Properties predicted by machine learning:

ML-r²SCAN run on Al2O3-MgO-Ta2O5-SiO2 glass (29.8 mol% Al2O3, 19.9 mol% SiO2 and 12.1 mol% Ta2O5, balance MgO) (remark: a learned potential made the glass) finished: formation energy = -3.0 eV per atom
ML-r²SCAN run on SiO2-SrO-MgO glass (34 mol% SrO and 14 mol% MgO, balance SiO2) (remark: a learned potential made the glass) finished: formation energy = -3.1 eV per atom
ML-r²SCAN run on amorphous Si76Y17Ta7 oxynitride with 23% N (remark: a learned potential made the glass) finished: formation energy = -2.6 eV per atom
ML-r²SCAN+D3 run on amorphous As7Ge3S78Te12 (remark: a learned potential made the glass) finished: formation energy = 0.0 eV per atom
ML-r²SCAN run on SiO1.74N0.17 glass (remark: a learned potential made the glass) finished: formation energy = -2.7 eV per atom
ML-r²SCAN run on Si0.54Y0.3Sc0.16O1.22N0.37 glass (remark: a learned potential made the glass) finished: formation energy = -2.8 eV per atom
ML-r²SCAN+D3 run on Ge36Te33Sb31 glass (remark: a learned potential made the glass) finished: formation energy = 0.1 eV per atom
ML-r²SCAN+D3 run on S58Te24Si11Se7 glass (remark: a learned potential made the glass) finished: formation energy = -0.1 eV per atom
ML-r²SCAN run on amorphous Si57Sc29Al14 oxynitride with 10% N (remark: a learned potential made the glass) finished: formation energy = -2.9 eV per atom
ML-r²SCAN+D3 run on Ge45Te30Sb25 glass (remark: a learned potential made the glass) finished: formation energy = 0.0 eV per atom
ML-r²SCAN run on amorphous Si46Al45Y9 oxynitride with 30% N (remark: a learned potential made the glass) finished: formation energy = -2.5 eV per atom
ML-r²SCAN run on Si0.61Y0.28Al0.11O1.04N0.51 glass (remark: a learned potential made the glass) finished: formation energy = -2.5 eV per atom
ML-r²SCAN+D3 run on S59Si34Sb7 glass (remark: a learned potential made the glass) finished: formation energy = -0.5 eV per atom
ML-r²SCAN run on amorphous As78Sc22 oxide (remark: a learned potential made the glass) finished: formation energy = -2.2 eV per atom
ML-r²SCAN run on Al2O3/Ta2O5-doped SiO2 glass (10.8 mol% Al2O3 and 9.6 mol% Ta2O5) (remark: a learned potential made the glass) finished: formation energy = -2.9 eV per atom
ML-r²SCAN+D3 run on Se69Sb31 glass (remark: a learned potential made the glass) finished: formation energy = -0.1 eV per atom
ML-r²SCAN+D3 run on Te33As32S16Si14Ga5 glass (remark: a learned potential made the glass) finished: formation energy = -0.1 eV per atom
ML-r²SCAN+D3 run on As48Se39Te13 glass (remark: a learned potential made the glass) finished: formation energy = 0.0 eV per atom
ML-r²SCAN+D3 run on As0.3Sb0.3Te0.4 glass (remark: a learned potential made the glass) finished: formation energy = 0.1 eV per atom
ML-r²SCAN run on amorphous Al46Si40La14 oxide (remark: a learned potential made the glass) finished: formation energy = -3.1 eV per atom
ML-r²SCAN+D3 run on Se47Ga39Si14 glass (remark: a learned potential made the glass) finished: formation energy = -0.4 eV per atom
ML-r²SCAN+D3 run on amorphous Si34S66 (remark: a learned potential made the glass) finished: formation energy = -0.6 eV per atom
ML-r²SCAN+D3 run on Se61Ge26Si13 glass (remark: a learned potential made the glass) finished: formation energy = -0.3 eV per atom
ML-r²SCAN run on Al2O3-SiO2 glass (46 mol% Al2O3, balance SiO2) (remark: a learned potential made the glass) finished: formation energy = -3.0 eV per atom
ML-r²SCAN run on amorphous Si47La32Al21 oxide (remark: a learned potential made the glass) finished: formation energy = -3.3 eV per atom
ML-r²SCAN run on Si0.58Ta0.42O1.89N0.21 glass (remark: a learned potential made the glass) finished: formation energy = -2.7 eV per atom
ML-r²SCAN run on amorphous Si86Mg14 oxynitride with 36% N (remark: a learned potential made the glass) finished: formation energy = -2.1 eV per atom
ML-r²SCAN+D3 run on Se59As41 glass (remark: a learned potential made the glass) finished: formation energy = 0.0 eV per atom
ML-r²SCAN run on amorphous Si36Al31Ta27Ti6 oxide (remark: a learned potential made the glass) finished: formation energy = -3.0 eV per atom
ML-r²SCAN run on Y2O3-Al2O3-SiO2 glass (38.7 mol% Al2O3 and 19.8 mol% SiO2, balance Y2O3) (remark: a learned potential made the glass) finished: formation energy = -3.4 eV per atom
ML-r²SCAN+D3 run on Se51Te37As12 glass (remark: a learned potential made the glass) finished: formation energy = 0.1 eV per atom
ML-r²SCAN run on amorphous Ta oxynitride with 22% N (remark: a learned potential made the glass) finished: formation energy = -2.3 eV per atom